Neural-network predictions for known or invented materials (not calculations):

Calculations on C on N's site in BN (P63/mmc) with ML-DFT-r2SCAN (remark: further charges may be stable) yield a transition level above valence band (0/-1) of 2.34 eV. Calculations on Cu$_2$GeTe$_4$ (C2/m, #12) with ML-DFT-HSE06 yield an estimated band gap of 0.00 eV.